Surrogate-model predictions

4H-SiC (space group P63mc), Pd on C's site next to Zn on Si's site / surrogate HSE / binding energy Eb (positive if bound) for Pd_C× + Zn_Si′′ -> (Pd_C–Zn_Si)′′: 0.91 eV
wurtzite GaN (space group P63mc), Br on N's site next to W on Ga's site / surrogate HSE / binding energy Eb (positive if bound) for Fermi energy at mid-gap: -1.02 eV
wurtzite AlN, manganese–manganese defect pair (Mn_Al–Mn_Al) / ML-HSE / binding energy Eb (positive if bound) for neutral pair from neutral constituents: 0.52 eV
zinc-blende GaAs (space group F-43m), Zr on Ga's site next to interstitial N / ML-predicted HSE / binding energy Eb (positive if bound) for neutral pair from neutral constituents: 1.57 eV
rock-salt MgO, iron–vacancy defect pair (Fe_i–Va_Mg) / estimated HSE / binding energy Eb (positive if bound) for Va_Mg′′ + Fe_i•• -> (Va_Mg–Fe_i)×: 3.33 eV
2H-WS2 (space group P6_3/mmc), tantalum–silicon defect pair (Ta_W–Si_W) / ML-HSE / binding energy Eb (positive if bound) for Si_W× + Ta_W′ -> (Si_W–Ta_W)′: -0.01 eV
β-Si3N4 (space group P63/m), C on N's site next to Zr on Si's site / ML-HSE / binding energy Eb (positive if bound) for C_N• + Zr_Si× -> (C_N–Zr_Si)•: -0.3 eV
monoclinic HfO2 (space group P2_1/c), arsenic–aluminum defect pair (As_O–Al_Hf) / surrogate HSE / binding energy Eb (positive if bound) for Al_Hf′ + As_O••••• -> (Al_Hf–As_O)••••: 3.75 eV
alpha-Al2O3 (space group R-3c), hydrogen–potassium defect pair (H_i–K_Al) / surrogate HSE / binding energy Eb (positive if bound) for K_Al′ + H_i• -> (K_Al–H_i)×: 1.41 eV
2H-WSe2, hydrogen–fluorine defect pair (H_i–F_i) / surrogate HSE / binding energy Eb (positive if bound) for neutral pair from neutral constituents: 1.93 eV